According to an ML model of a dielectric-dependent hybrid with spin–orbit coupling, SrHf0.5Sn0.5O3/KTaO3 grown on YLaO3(001) (remark: this method failed a lab check) has an electron barrier from the first layer into the second of -2.39 eV.

According to ML-r2SCAN+rVV10 with HSE06 band edges, a NaBr (100) (Fm-3m)/KCl (100) (Fm-3m) heterostructure has a valence offset (film less substrate) of 0.88 eV.

According to ML-hybrid DFT (HSE06), H vacancy in RbOH [Pnma] (remark: further charges may be stable) has a transition level above valence band (0/-1) of 2.76 eV.

According to ML-DFT (r2SCAN), an isolated Si solute atom in aluminum [#194] has a heat of solution from its element of 0.67 eV.

At the ML-r2SCAN+rVV10 level, amorphous Zn56Ga39In5 oxide (remark: a learned potential made the glass) shows a formation energy of -1.76 eV/atom.

At the ML-DFT (r2SCAN) level, NiW2O7 [P21/c] (at 300 K) shows an isotopically pure lattice thermal conductivity of 4.8 W/(m K).

According to ML-DFT (r2SCAN), erbium orthoborate [#167] (remark: without LO-TO splitting) has a highest zone-center phonon of 1271 cm⁻¹.

According to ML-hybrid DFT (HSE06), MoO3 [P6/mmm] has an electronic permittivity of 8.0.

At the ML-BEEF-vdW, on RPBE's structures level, a (101) slab of ScPtGa [#62] shows an adsorption energy of S by BEEF-vdW of -2.18 eV.

At the ML-DFT (r2SCAN) level, MgZrS2 [#194] shows a shear modulus of 74 GPa.

According to ML-r2SCAN+U, Li2MnFe5Rh2O13 [#2] has a shear modulus of 67 GPa.

According to ML-DFT (r2SCAN), a stack with a mixed oxide of gallium (50%) and phosphorus (50%) between amorphous SiO2 and amorphous HfO2 (remark: a learned potential made the glass; this method failed a lab check; the HfO2 is largely crystalline) has a threshold shift of -0.155 V.